{"formula": "tetragonal Mo2N (101) deposited on rhombohedral AlF3 (0001)", "xc": "ML-r²SCAN+rVV10 with HSE06 band edges", "remark": "this method failed a lab check", "electron barrier [eV]": 3.13}